trigonal IrRb2F6 (space group P-3m1, no. 164) by ML-r2SCAN and HSE06 => static dielectric constant 5.66
CaWO4 (001) (scheelite structure)–Ag (001) interface by ML-r2SCAN+rVV10 with HSE06 band edges => electron barrier 0.98 eV
cubic Ge6Al2O (space group Fm-3m, no. 225), (210)-oriented surface by ML-DFT-r2SCAN => work function 4.69 eV
non-crystalline S17Sb27Se34Si22 by ML-r2SCAN+D3 (remark: a learned potential made the glass) => estimated gap without tail states 1.68 eV
Si0.8125Ge0.15625Sn0.03125/Ge0.09375Si0.90625 interface on a (001) Si0.5Ge0.5 substrate by ML-HSE06 with spin–orbit coupling (remark: this method failed a lab check) => hole barrier from the first layer into the second 0.06 eV
non-crystalline Al0.58Y0.31Ta0.11O1.61 by an ML model of a learned potential => density 4.51 g/cm³
triclinic OsLa6Cs4Br13 (space group P-1, no. 2) by ML-r2SCAN+rVV10 => hole mass 3.3 m_e
orthorhombic CuBiCe2S5 (space group Pnma, no. 62) by ML-r2SCAN and HSE06 => electronic permittivity 8.5
trigonal Cr2RbTe2F17 (space group P-3, no. 147) by ML-DFT-HSE06 => electronic permittivity 2.24
MgTe0.1875Se0.8125/Al0.625Ga0.375As0.4375Sb0.5625 interface on a (001) InP substrate by ML-HSE06 with spin–orbit coupling (remark: this method failed a lab check) => electron barrier from the first layer into the second 0.18 eV
orthorhombic MnAsO4 (space group Pnma, no. 62) by ML-DFT-r2SCAN => estimated band gap 1.12 eV
PdS (001) [P4_2/m]/Cu3TaS4 (100) [P-43m] by ML-r2SCAN+rVV10 with HSE06 band edges => valence offset (film less substrate) 0.43 eV
non-crystalline Ge20S13Se40Te27 by ML-DFT-r2SCAN (remark: a learned potential made the glass) => static dielectric constant 11.9
ScAl3C3 (space group P63/mmc), Al on C's site by ML-DFT-HSE06 (remark: further charges may be stable) => transition level above valence band (0/-1) 0.63 eV
amorphous Ge42Si19Sn7S32 by ML-r2SCAN+rVV10 (remark: a learned potential made the glass) => formation energy -0.12 eV/atom
Fm-3m LaS(100) on P21/c HfO2(10-1), fit 3 by ML-r2SCAN+rVV10 with HSE06 band edges (remark: this method failed a lab check) => electron barrier 0.93 eV
crystalline MoZr–amorphous HfSiO4 interface by ML-DFT-r2SCAN (remark: a learned potential made the glass) => unrelaxed work of separation 2.74 J/m²
interface between OsO2 and CdSe (10-10) by ML-r2SCAN with HSE06 band edges (remark: this method failed a lab check) => electron barrier 0.29 eV
tetragonal Fe3PdSi4 (space group I4/mmm, no. 139) by ML-DFT-r2SCAN => shear modulus 93 GPa
monoclinic SnSiS3 (space group P2_1/c, no. 14) by ML-r2SCAN+rVV10 => electron effective mass 0.78 m_e
Ag2TaO3 (space group Pma2) by ML-DFT-r2SCAN => estimated band gap 0.00 eV
tetragonal IrTiO4 (space group I-4m2, no. 119), (001)-oriented surface by ML-RPBE => adsorption energy of C by RPBE 3.83 eV
CsRbNaPO4 (space group P213) by ML-r2SCAN+U => formation energy -2.39 eV/atom
tetragonal Sn2In3Zr2La7Ca2 (space group P4/mmm, no. 123) by ML-DFT-r2SCAN => plasma frequency 2.12 eV